Estimates, from a fitted model

Columns: ML-estimated C44 [GPa]; ML-estimated shear modulus [GPa]; ML-estimated average volume per atom [Å³]
Mo0.35V0.65 | 43.7, 58, 14.3
TiPAu | 48.6, 57, 16.0
CoWF6 | 31.0, 21, 13.4
Cu0.1Ag0.9I | 6.0, 6.6, 33
Fe0.58Ni0.42 | 97, 57, 11.7
Zr0.55Nb0.45 | 16.8, 22, 21